Estimated by a model fitted to DFT

formula	space group	system	method	remark	result
monoclinic HfO$_2$	P2$_1$/c	Cu-H pair (Cu$_{Hf}$–H$_{i}$)	ML-predicted DFT-HSE06	shallow levels aren't counted	(2-/4-) transition level above the valence band 4.99 eV
alpha-Al2O3	R-3c	C on Al's site next to Li on Al's site	ML-DFT-HSE06	shallow levels aren't counted	(2-/3-) triple acceptor level above the valence band 5.87 eV